Q: What does ML-DFT (r2SCAN) give for Sr3Zr12Cr3S3O40 (space group P21/c)?
A: The largest spin magnetic moment in an atom-centered sphere is 2.42 μ_B.

Task: estimate the ML-r²SCAN+U+rVV10 result for Cs2SrMnBr6 (space group P-3m1, No. 164).
Answer: largest spin magnetic moment in an atom-centered sphere 4.55 μ_B

Task: estimate the ML-DFT (r2SCAN) result for NbMnIrGa (space group F-43m, No. 216).
Answer: largest spin magnetic moment in an atom-centered sphere 3.56 μ_B

Task: estimate the ML-DFT (r2SCAN) result for Hf3Fe4Al2 (space group C2/m, No. 12).
Answer: largest spin magnetic moment in an atom-centered sphere 2.32 μ_B

Q: What does ML-r²SCAN+U give for In2Fe3Ag3Sb2O14 (space group C2/m, No. 12)?
A: The largest spin magnetic moment in an atom-centered sphere is 3.97 μ_B.

Task: estimate the ML-DFT (r2SCAN) result for Mo2Fe3B4 (space group P2_1/c, No. 14).
Answer: largest spin magnetic moment in an atom-centered sphere 2.25 μ_B

Q: What does ML-r²SCAN+rVV10 give for C4H20MnN4Te2 (space group C2/c, No. 15)?
A: The largest spin magnetic moment in an atom-centered sphere is 4.18 μ_B.

Q: What does ML-DFT (r2SCAN) give for Ba2MnPd3As4 (space group P-4m2)?
A: The largest spin magnetic moment in an atom-centered sphere is 4.12 μ_B.

Q: What does ML-DFT (r2SCAN) give for Mn8Cr2Ga4Fe3Ir4 (space group R3m, No. 160)?
A: The largest spin magnetic moment in an atom-centered sphere is 3.67 μ_B.

Task: estimate the ML-DFT (r2SCAN) result for MoCo2Zn (space group Cmmm).
Answer: largest spin magnetic moment in an atom-centered sphere 1.59 μ_B

Task: estimate the ML-DFT (r2SCAN) result for Ti2Co2Au (space group P4/mbm, No. 127).
Answer: largest spin magnetic moment in an atom-centered sphere 0.79 μ_B

Q: What does ML-DFT (r2SCAN) give for As8Ir3PbO24 (space group P21)?
A: The largest spin magnetic moment in an atom-centered sphere is 0.37 μ_B.

Task: estimate the ML-DFT (r2SCAN) result for Sc2Pd3Cu4 (space group C2/m).
Answer: largest spin magnetic moment in an atom-centered sphere 0.28 μ_B

Q: What does ML-r²SCAN+rVV10 give for Na2CrTe4 (space group P-42m)?
A: The largest spin magnetic moment in an atom-centered sphere is 3.14 μ_B.

Task: estimate the ML-DFT (r2SCAN) result for Co3CuGa4 (space group P4/mmm, No. 123).
Answer: largest spin magnetic moment in an atom-centered sphere 0.86 μ_B

Task: estimate the ML-DFT (r2SCAN) result for TaCr3Al2C2 (space group P3m1, No. 156).
Answer: largest spin magnetic moment in an atom-centered sphere 1.60 μ_B

Task: estimate the ML-DFT (r2SCAN) result for Ir12FeHg3 (space group Pmmm, No. 47).
Answer: largest spin magnetic moment in an atom-centered sphere 3.25 μ_B

Task: estimate the ML-DFT (r2SCAN) result for TaGa2Fe5Sn2 (space group I-42d, No. 122).
Answer: largest spin magnetic moment in an atom-centered sphere 2.46 μ_B

Task: estimate the ML-DFT (r2SCAN) result for ScTi12MnPt3Au3 (space group P21/m).
Answer: largest spin magnetic moment in an atom-centered sphere 2.13 μ_B

Task: estimate the ML-DFT (r2SCAN) result for CuBTeSe (space group P-1, No. 2).
Answer: largest spin magnetic moment in an atom-centered sphere 0.43 μ_B

Task: estimate the ML-DFT (r2SCAN) result for ScHf7Os8 (space group Pm-3m, No. 221).
Answer: largest spin magnetic moment in an atom-centered sphere 0.33 μ_B

Q: What does ML-DFT (r2SCAN) give for MnCo2Rh (space group Amm2)?
A: The largest spin magnetic moment in an atom-centered sphere is 3.46 μ_B.

Q: What does ML-DFT (r2SCAN) give for Mg4FeIn3 (space group P4/mmm, No. 123)?
A: The largest spin magnetic moment in an atom-centered sphere is 2.86 μ_B.

Task: estimate the ML-DFT (r2SCAN) result for Sr2VSn12IrPtRh (space group C2/m, No. 12).
Answer: largest spin magnetic moment in an atom-centered sphere 2.09 μ_B